Approximate values: calculated results with some random noise added.

As for a vacancy of S next to a vacancy of S in 2H-WS2 (P63/mmc), the E_bind (V_S⁻¹ + V_S⁰ ⇌ (V_S–V_S)⁻¹, energy released on pairing) with approximate HSE06 hybrid DFT comes out at 0.40 eV.
Approximate r2SCAN meta-GGA puts the energy at the top of the highest solute-atom jump for vacancy-mediated tin diffusion on the hafnium sublattice in polar orthorhombic HfO2 (Pca2_1, q=-4) (remark: The r2SCAN search in the smaller supercell gave a path whose top lies 0.5 eV above this path's highest saddle in that same cell; The r2SCAN search in 96 sites also met a path whose top is at only about 2.2 eV) at about 2.58 eV.
For reference, the approximate r2SCAN meta-GGA lowest energy found at a separation of 5.45 Å relative to the nearest-neighbor pair (charge state +1) for a sulfur–aluminum defect pair (SSi–AlSi) in diamond cubic Si (Fd-3m) is about 1.27 eV.
The approximate HSE06 hybrid DFT functional places the charge-state transition level (0/-1) referenced to the VBM for an antimony–gold defect pair (SbSi–AuSi) in diamond cubic Si at 0.76 eV.
Estimated conduction band offset Ec(BiOCl) − Ec(PbFI) for a BiOCl/PbFI van der Waals heterostructure (approximate r2SCAN+rVV10 with HSE06 band edges): -1.1 eV.
What does approximate r2SCAN meta-GGA give for the lowest site segregation energy ΔE_seg of Ag with Te in solid solution (800 K)? -0.55 eV.
